Neural-network predictions for materials that may not exist (not simulated directly)

With ML-DFT-r2SCAN, we obtain for B19Co62Zr19 glass (remark: a learned potential made the glass) an average CN of 11.8.